Estimates, from a fitted model

For each compound: ML-estimated band gap [eV]; ML-estimated volume per atom [Å^3]; ML-estimated highest phonon frequency [cm⁻¹]; ML-estimated Debye temperature [K]
Cmc21 Ca3Mn2S7, 1.66 21.5 422 318
In0.57Ga0.43As, 0.72 25.5 253 270
Ba$_{1.96}$Sr$_{0.04}$GdInSe$_5$, 2.24 29.6 235 201
CuBiLa$_2$S$_5$, 1.34 22.6 328 267
Br$_4$OTaTl, 2.55 28.1 606 122
Al$_4$SrH$_2$S$_8$, 3.78 20.7 1375 308
Si0.8Sn0.2, 0.79 22.5 489 441
C$_5$H$_6$NO$_4$Se, 3.17 10.43 3271 259
CuCrScS$_4$, 1.13 18.35 390 338
orthorhombic Pt$_3$Tl$_2$Se$_4$ (No. 69), 1.02 23.5 227 137
Hf$_{0.92}$Sr$_{0.08}$S$_2$, 1.94 22.9 337 226
OsNbSb, 0.97 19.27 225 301
Zn$_2$Ti$_3$O$_8$, 3.26 11.11 751 540
Rb$_2$Zn$_{0.6}$Co$_{0.4}$Cl$_4$, 3.91 28.8 288 186
P$_2$GaSe$_4$, 1.99 25.5 447 190
Ag$_3$As$_{0.25}$Er$_{0.75}$Se$_4$, 0.87 23.5 236 167
Se$_3$SnTi$_{0.5}$Zr$_{0.5}$, 0.74 24.9 273 195
cesium selenide, 3.26 44.1 102 114
K$_3$Nb$_9$Te$_4$O$_{32}$, 3.39 14.85 942 357
Ca$_2$V$_4$Te$_3$O$_{18}$, 2.58 13.65 932 379
MnZn4S5, 3.47 20.2 340 316
AgBiCl$_{18}$K$_8$Zn$_3$, 3.56 27.8 329 185
W0.9Ru0.1S2, 1.73 17.98 465 256
CsHo2Na3Se5, 2.43 28.4 217 208
Sr$_5$Cd$_2$Sb$_{4.99}$Fe$_{0.01}$F, 0.57 29.8 205 211
Te$_2$SbCrS, 0.29 25.3 300 194
trigonal Te$_{0.95}$Ge$_{0.05}$ (No. 152), 0.33 33.4 170 156
CrBa$_3$O$_6$, 1.52 18.49 914 245
Sr$_{0.96}$Ba$_{0.04}$CaSe$_2$, 3.77 28.2 204 284
monoclinic Sm$_{1.9}$Ga$_{0.1}$Te$_3$ (No. 12), 0.80 31.7 167 197
RbSrScS3, 3.17 25.3 335 292
CdZn$_4$Tl$_2$Te$_8$, 0.96 30.7 191 171